Surrogate-model predictions

Within ML-HSE06, Ru_C with a neighbouring V_C [0] in 4H-SiC is found to have a hopping barrier for long-range diffusion of 4.07 eV.